Surrogate-model predictions

ML-predicted HSE06 predicts that the Fe_Sn substitutional defect paired with one Zn atom in place of a host Sn atom at nearest-neighbour distance in rutile SnO2 has a binding energy (Fermi level at mid-gap) of 0.76 eV.
ML-predicted HSE06 predicts that a nearest-neighbor pair of interstitial chromium and substitutional titanium on the aluminum sublattice in wurtzite AlN (remark: shallow levels aren't counted) has a ε(0/-1) above the valence band maximum of 4.79 eV.
ML-HSE06 gives S on the Te site paired with a Te vacancy with charge +1 in CdTe (F-43m) (zinc-blende) a rate-limiting migration barrier of 1.46 eV.
estimated HSE06 predicts that the Cu-on-Zr substitution directly beside the C_Zr substitutional defect in m-ZrO2 has a pair binding energy (C_Zr(-2) + Cu_Zr(-3) → C_Zr–Cu_Zr(-5)) of 0.05 eV.
surrogate r2SCAN gives In on Si moving with a neighbouring V_Si [+3] in 4H-SiC a migration barrier of 5.14 eV.
estimated HSE06 predicts that the La_Zn-Be_i complex in zincite (ZnO) has an energy gain upon La_Zn(+1) + Be_i(+2) → La_Zn–Be_i(+3) of -0.93 eV.
ML-estimated HSE06 predicts that the As interstitial, q = -1 in zinc-blende GaP has an energy barrier for diffusion (excluding formation) of 0.91 eV.
ML-HSE06 predicts that an interstitial Na atom as a nearest neighbour of interstitial Cr in α-quartz SiO2 (remark: shallow levels aren't counted) has a location of ε(0/-1) above the valence band edge of 7.03 eV.
ML-estimated HSE06 gives the first-neighbour pair formed by an empty Hf lattice site and Ge on the Hf sublattice in hafnon, HfSiO4 a binding energy (positive if they attract) (Ge_Hf(0) + v_Hf(0) → Ge_Hf–v_Hf(0)) of 0.49 eV.
ML-estimated HSE06 predicts that a nearest-neighbor pair of a C_i interstitial and a Mg_Ga substitution in wurtzite GaN has a pair binding energy for a Fermi level at the valence band's top of 1.41 eV.
ML-predicted HSE06 gives the O interstitial immediately neighbouring an extra H atom between lattice sites in zinc-blende BAs a defect-pair binding energy for H_i(0) + O_i(0) → H_i–O_i(0) of 0.56 eV.
surrogate HSE06 predicts that a Cu_i interstitial paired with an extra, interstitial Fe atom in baddeleyite-type HfO2 has a binding energy (positive if they attract) (Cu_i(-1) + Fe_i(-1) → Cu_i–Fe_i(-2)) of 0.52 eV.